Machine-learning estimates, not calculations

At the ML-predicted HSE06 hybrid DFT level, a C vacancy defect next to substitutional Te on the Si site (Vac_C–Te_Si) in 4H-CSi in P63mc shows a binding energy (positive if they attract) (Te_Si(0) + v_C(-1) → Te_Si–v_C(-1)) of 4.21 eV.

According to surrogate HSE06 hybrid DFT, S migration by the vacancy mechanism in GeO2 in P42/mnm (rutile, on O's site, paired with a vacancy of O, charge +2) has a migration barrier of 2.62 eV.

According to surrogate HSE06 hybrid DFT, vacancy-mediated F diffusion on the O sublattice in tetragonal TiO2 (titanium oxide) in I41/amd (anatase, +1 charge state) has a migration barrier of 2.38 eV.

At the ML-estimated HSE06 hybrid DFT level, S at a substitutional site next to Pd at a substitutional site (S_Si–Pd_Si) in Si shows a binding energy (positive if they attract) (Pd_Si(0) + S_Si(+2) → Pd_Si–S_Si(+2)) of 1.24 eV.

At the ML-HSE06 hybrid DFT level, substitutional Ga on the Si site next to substitutional Al on the Si site (Ga_Si–Al_Si) in orthorhombic N2OSi2 in Cmc21 (remark: shallow levels aren't counted) shows a transition level above valence band (0/-1) of 0.86 eV.

At the surrogate HSE06 hybrid DFT level, a Mn interstitial defect next to substitutional W on the Al site (Mn_i–W_Al) in sapphire (Al2O3) shows a binding energy (positive if they attract) (W_Al(+1) + Mn_i(+2) → W_Al–Mn_i(+3)) of -0.26 eV.

According to ML-estimated HSE06 hybrid DFT, substitutional P on the O site next to substitutional Fe on the Zn site (P_O–Fe_Zn) in ZnO (zinc oxide) has a binding energy (positive if they attract) (Fe_Zn(+1) + P_O(-1) → Fe_Zn–P_O(0)) of 1.23 eV.

According to ML-HSE06 hybrid DFT, substitutional Na on the B site next to substitutional Fe on the B site (Na_B–Fe_B) in zinc-blende BN (remark: shallow levels aren't counted) has a transition level above valence band (0/-1) of 1.7 eV.

According to ML-estimated HSE06 hybrid DFT, Y at a substitutional site next to F at a substitutional site (Y_Ge–F_Ge) in Ge has a binding energy (positive if they attract) (Fermi level at mid-gap) of 2.12 eV.

According to surrogate HSE06 hybrid DFT, substitutional Ti on the Ga site next to substitutional Cl on the N site (Ti_Ga–Cl_N) in GaN (gallium nitride) (remark: shallow levels aren't counted) has a transition level above valence band (+3/+2) of 1.48 eV.

At the surrogate HSE06 hybrid DFT level, a vanadium interstitial defect next to substitutional C on the Al site in AlN (aluminum nitride) (remark: shallow levels aren't counted) shows a transition level above valence band (+1/0) of 2.94 eV.

At the ML-r2SCAN meta-GGA level, vacancy-mediated Nb diffusion on the Y sublattice in rhombohedral FOY in R-3m (rhombohedral, -1 charge state) shows a migration barrier of 3.49 eV.

At the estimated HSE06 hybrid DFT level, a Be interstitial defect next to substitutional O on the N site (Be_i–O_N) in β-N4Si3 in P63/m shows a binding energy (positive if they attract) (O_N(-1) + Be_i(0) → O_N–Be_i(-1)) of 1.81 eV.

At the ML-estimated HSE06 hybrid DFT level, substitutional Te on the O site next to substitutional Cu on the Ga site (Te_O–Cu_Ga) in monoclinic Ga2O3 (remark: shallow levels aren't counted) shows a transition level above valence band (-1/-2) of 3.21 eV.

At the estimated HSE06 hybrid DFT level, a Li interstitial defect next to a Cu interstitial defect (Li_i–Cu_i) in bixbyite In2O3 in Ia-3 shows a binding energy (positive if they attract) (Fermi level at the host's own trapped hole's level) of -0.69 eV.

According to ML-r2SCAN meta-GGA, Te migration by the vacancy mechanism in ZrO2 in P21/c (monoclinic, on O's site, paired with a vacancy of O, charge +2) has a migration barrier of 2.69 eV.

According to ML-r2SCAN meta-GGA, P interstitial migration in ZnSe (zinc selenide) (neutral) has a migration barrier of 0.73 eV.

According to ML-predicted r2SCAN meta-GGA, vacancy-mediated Be diffusion on the Hf sublattice in orthorhombic HfO2 (hafnium oxide) in Pca21 (polar orthorhombic, -6 charge state) has a migration barrier of 2.01 eV.

At the estimated HSE06 hybrid DFT level, an O vacancy defect next to substitutional Se on the O site (Vac_O–Se_O) in cassiterite (O2Sn) (remark: shallow levels aren't counted) shows a transition level below conduction band (+4/+2) of 2.45 eV.

According to ML-HSE06 hybrid DFT, a N interstitial defect next to a C interstitial defect (N_i–C_i) in 2H-Se2W has a binding energy (positive if they attract) (Fermi level at mid-gap) of 2.53 eV.

At the surrogate r2SCAN meta-GGA level, Cr migration by the interstitial mechanism in HfZrO4 in Pc (ordered ferroelectric, charge +3) shows a migration barrier of 2.65 eV.

According to ML-estimated r2SCAN meta-GGA, As interstitial migration in hexagonal WS2 (tungsten sulfide) in P63/mmc (bulk 2H, +1 charge state) has a migration barrier of 0.78 eV.

According to surrogate HSE06 hybrid DFT, a H interstitial defect next to substitutional Li on the Y site (H_i–Li_Y) in cubic O3Y2 has a binding energy (positive if they attract) (Li_Y(0) + H_i(+1) → Li_Y–H_i(+1)) of 0.82 eV.

According to surrogate HSE06 hybrid DFT, Ge on Mg's site next to Hf on Mg's site in MgO in Fm-3m has a binding energy (positive if they attract) (Fermi level at the conduction band's bottom) of 1.51 eV.

According to surrogate HSE06 hybrid DFT, As on Te's site next to interstitial N in zinc-blende CdTe in F-43m has a binding energy (positive if they attract) (between neutral defects) of 1.17 eV.

At the ML-HSE06 hybrid DFT level, a Fe interstitial defect next to substitutional Si on the Cu site (Fe_i–Si_Cu) in cuprite Cu2O shows a binding energy (positive if they attract) (Fermi level at the conduction band's bottom) of 0.79 eV.

At the estimated HSE06 hybrid DFT level, substitutional P on the Si site next to substitutional Cu on the Si site (P_Si–Cu_Si) in tetragonal HfO4Si in I41/amd (remark: shallow levels aren't counted) shows a transition level above valence band (-4/-6) of 7.2 eV.

At the surrogate HSE06 hybrid DFT level, substitutional Na on the In site next to substitutional Ba on the In site (Na_In–Ba_In) in monoclinic InGaZnO4 (indium gallium zinc oxide) in P2/m (chemically ordered alloy) (remark: shallow levels aren't counted) shows a transition level above valence band (-1/-2) of 1.27 eV.

According to ML-predicted HSE06 hybrid DFT, substitutional Ta on the Sc site next to substitutional La on the Sc site (Ta_Sc–La_Sc) in cubic O3Sc2 (remark: shallow levels aren't counted) has a transition level above valence band (+2/+1) of 4.49 eV.

According to estimated HSE06 hybrid DFT, substitutional Hf on the Sn site next to substitutional Ga on the Sn site (Hf_Sn–Ga_Sn) in α-OSn has a binding energy (positive if they attract) (Ga_Sn(-1) + Hf_Sn(0) → Ga_Sn–Hf_Sn(-1)) of 0.07 eV.

According to ML-predicted HSE06 hybrid DFT, substitutional Ti on the La site next to substitutional Cl on the O site (Ti_La–Cl_O) in rhombohedral AlLaO3 (remark: shallow levels aren't counted) has a transition level above valence band (+2/+1) of 3.02 eV.